None of the values below was calculated or measured; each is a machine-learned estimate of what the named method would yield. Some random noise has been added.

The predicted relaxed adhesion energy (work per area to split the interface, minimized over which surface keeps the impurity) for CuPd(110) on HfO$_{2}$(101) (tetragonal zirconia type) with O at 1/3 monolayer coverage between them (remark: this method failed a lab check: a work of adhesion's change between two substrates), using ML-r2SCAN+rVV10, is 1.3 J/m².
The table lists the ML-HSE06 binding energy E_b (> 0 is attractive) for neutral defects for O on N's site next to Ta on Al's site in wurtzite AlN (P63mc) as 0.26 eV.
With exchange and correlation described by ML-HSE06, the complex binding energy (energy released on pairing) for neutral defects for the complex formed by Mn incorporated on the Ca sublattice and vanadium incorporated on the Ca sublattice in fluorite CaF2 is about 1.2 eV.
Checked the ML-HSE06 stepwise interstitial binding energy for α-germanium containing an extra Au atom between lattice sites attached to a vacancy decorated with three B on adjacent substitutional sites (remark: all defects neutral) and got about 4.5 eV.
For the pair binding energy (isolated defects minus complex) for neutral pair from neutral constituents of interstitial S next to a F substitutional on Si (S_{i}–F_{Si}) in zincblende SiGe (long-range-ordered alloy), ML-HSE06 yields about 2.9 eV.
System: a complex of an interstitial titanium atom and an interstitial sulfur atom in zinc-blende GaAs; functional: ML-HSE06; binding energy (positive if they attract) (between neutral defects): about 1.3 eV.
